These calculated values have been blurred a little, so none is exact

HfZrO4 in Pc, Sr-on-Hf substitution paired with substitutional N on the O site at nearest-neighbour distance, an ordered alloy by approximate HSE06 -> binding energy with pair and constituents neutral 2.89 eV
monoclinic HfO2, nearest-neighbour configuration of In occupying one Hf site and substitutional Sc on the Hf site by approximate HSE06 (remark: the host may rearrange around In_Hf–Sc_Hf(+1)) -> (+1/0) level measured from the valence band maximum 0.57 eV
diamond cubic Si in Fd-3m, Se_Si-Te_Si pair by approximate HSE06 -> neutral-state association energy 1.89 eV
Al2O3, diffusing Ru interstitials with charge +1, θ-phase, unpaired electrons: 1 by approximate r2SCAN -> energy barrier for diffusion (excluding formation) (along [0 1 0]) 0.5 eV
wurtzite GaN, Mg_Ga-O_N complex by approximate HSE06 -> pair binding energy for a Fermi level at the conduction band's bottom 0.86 eV
β-Ga2O3, nearest-neighbor pair of silicon on the gallium site and an iron atom occupying a gallium site by approximate HSE06 -> +1/0 thermodynamic level below the CBM 1.27 eV
C in Fd-3m, 1NN complex of S occupying one C site with an interstitial C atom by approximate HSE06 -> pair binding energy (S_C(+1) + C_i(0) → S_C–C_i(+1)) 2.87 eV
bixbyite Y2O3, complex of a single F atom replacing O and Ge substituting for Y at nearest-neighbour separation by approximate HSE06 (remark: some electrons of F_O–Ge_Y(-4) may be the host's own; the host may rearrange around F_O–Ge_Y(-4)) -> energy of the -2/-4 transition above the valence band top 5.26 eV
ZnS in F-43m, Be migration by the vacancy mechanism, zinc-blende, on Zn's site, paired with a vacancy of Zn, charge -2 by approximate HSE06 -> kinetic barrier to long-range diffusion (in all three dimensions) 1.53 eV
wurtzite AlN, nearest-neighbor pair of zirconium substituting for aluminum and carbon at a nitrogen site by approximate HSE06 -> fixed-charge binding energy for C_N(-1) + Zr_Al(0) → C_N–Zr_Al(-1) 0.42 eV
α-quartz SiO2, C on Si's site next to Zr on Si's site by approximate HSE06 -> complex binding energy with E_F at the valence band's top 0.9 eV